Machine-learning estimates for possibly hypothetical materials:

amorphous Si$_{0.42}$Al$_{0.39}$B$_{0.19}$O$_x$N$_y$ (N/(N+O) = 0.17); ML-r²SCAN+rVV10 (remark: a learned potential made the glass); density 2.57 g/cc
amorphous In16S84; ML-r²SCAN+rVV10 (remark: a learned potential made the glass); density 2.90 g/cc
Fe$_{42}$Ti$_{23}$Zr$_{35}$ glass; ML-r²SCAN (remark: a learned potential made the glass); density 6.54 g/cc
amorphous Zr44Si29Ti27 oxynitride with 50% N; ML-r²SCAN+rVV10 (remark: a learned potential made the glass); density 4.52 g/cc
amorphous B28Si28Zn25Al19 oxide; ML-r²SCAN+rVV10 (remark: a learned potential made the glass); density 2.98 g/cc
amorphous Y82B18; ML-r²SCAN (remark: a learned potential made the glass); density 4.43 g/cc
amorphous Si73Y16B11 oxynitride with 59% N; ML-r²SCAN+rVV10 (remark: a learned potential made the glass); density 3.20 g/cc
amorphous Sn$_{0.61}$Ge$_{0.27}$W$_{0.12}$O$_{2.12}$; ML-r²SCAN+rVV10 (remark: a learned potential made the glass); density 5.90 g/cc